Au alloyed with Be (T = 800 K) by ML-r²SCAN => free energy of segregation to grain boundaries -0.5 eV
trigonal Ni2Ir6Pd5Ru4Rh3 in P-3m1 by ML-r2SCAN, quasi-harmonic to first order => mean linear thermal expansion at 300 K by r2SCAN 9 10⁻⁶/K
interface of β-Ga0.75Al1.25O3 with β-Ga1.5Al0.5O3, coherently strained to (−201)-oriented β-Ga2O3 by an ML model of a dielectric-dependent hybrid+SOC (remark: this method failed a lab check) => electron barrier from the first layer into the second -0.7 eV
a-Sb62S38 (at.%) by ML-r2SCAN+rVV10 (remark: a learned potential made the glass) => density 5.0 g/cm³
tetragonal Sr3Fe2O5Br2 in I4/mmm, (116)-oriented surface, from the bulk band edges by ML-HSE => ionization potential 5.6 eV
monoclinic KPO3 in P2_1/c, K(i) center by ML-HSE (remark: further charges may be stable) => transition level above valence band (+1/0) 6.4 eV
a-(Al2O3)0.569(MgO)0.293(La2O3)0.057(SiO2)0.081 by ML-HSE (remark: a learned potential made the glass) => estimated gap with tail states 5.2 eV
tetragonal Ir3YAl4 in P4/mmm by ML-r²SCAN => energy of formation -1.0 eV per atom